MgO–AlGaN (Al content 87.5%) heterointerface on a (101̄0) Al₀.₆₂₅Ga₀.₃₇₅N substrate
functional: ML-HSE06 + spin-orbit coupling
remark: this method failed a lab check
valence-band offset (MgO minus Al₀.₈₇₅Ga₀.₁₂₅N): -0.1 eV

KC₃O₄N₃ in C2/m, fluorine-on-oxygen substitution
functional: ML-HSE06
remark: further charges may be stable
(0/+) defect level above the top of the valence band: 0.4 eV

NaNb2PSe10 in Pc
functional: ML-r2SCAN+rVV10
hole eff. mass: 3 m_e

Cu₂HfTe₂Se in C2/m, nitrogen-on-selenium substitution
functional: ML-HSE06
remark: further charges may be stable
(−/0) defect level above the top of the valence band: 0.0 eV